Compound	Symmetry	Functional	Hole density of states mass [m_e]
U(BH4)3	P21	ML-r2SCAN	13.6
monoclinic C₈H₁₀K₄O₁₃	#5	ML-r2SCAN+rVV10	11.6
triclinic C₆H₁₉N₇O₄	#2	ML-r2SCAN+rVV10	9.2
triclinic Bi₄NiFe₃O₁₂	#1	ML-r2SCAN+U	4.1
orthorhombic K₂LiGaSb₂	#72	ML-r2SCAN+rVV10	1.38
triclinic Na₄O₃F₉	#1	ML-r2SCAN+U	18.0
orthorhombic Ba₂Co₂O₅	#62	ML-r2SCAN+U	8.5
hexagonal GdFS	#187	ML-r2SCAN	1.67
orthorhombic Y₂TeO₂	#71	ML-r2SCAN+rVV10	1.57
monoclinic Y₂Ag₃LuTe₆	#12	ML-r2SCAN+rVV10	0.49
triclinic Ba₃InPdF₁₃	#2	ML-r2SCAN	15.7
monoclinic Cu₃Ga₇O₁₃Cl	#6	ML-r2SCAN	8.6